Machine-learning estimates, not calculations

## hexagonal V2AlC(0001) grown on CsCl-type ErMg(100)
ML-estimated r2SCAN+rVV10 results
ideal work of separation (W_sep): 3.16 J/m²

## orthorhombic V3B4(001) grown on hexagonal WB2(0001)
ML-estimated r2SCAN+rVV10 results
ideal work of separation (W_sep): 5.56 J/m²

## tetragonal ScVO4(100) grown on cubic SrF2(111)
ML-estimated r2SCAN+rVV10 results
ideal work of separation (W_sep): 0.83 J/m²

## orthorhombic Cu2SnTe3(101) grown on rhombohedral SnSb2Te4(0001)
ML-estimated r2SCAN+rVV10 results
remark: this method failed a lab check: work of separation
ideal work of separation (W_sep): 0.39 J/m²

## tetragonal Sr2Nb5O9(001) grown on face-centered cubic Al(110)
ML-estimated r2SCAN+rVV10 results
ideal work of separation (W_sep): 1.58 J/m²

## rhombohedral Bi(0001) grown on orthorhombic Na2PtO2(011)
ML-estimated r2SCAN+rVV10 results
remark: this method failed a lab check: work of separation
ideal work of separation (W_sep): 0.41 J/m²

## hexagonal Zr(10-11) grown on rhombohedral CaMgC2O6(21-34)
ML-estimated r2SCAN+rVV10 results
remark: this method failed a lab check: work of separation
ideal work of separation (W_sep): 1.23 J/m²

## β-Ta2N(10-10) grown on monoclinic ScNbO4(010)
ML-estimated r2SCAN+rVV10 results
remark: this method failed a lab check: work of separation
ideal work of separation (W_sep): 2.71 J/m²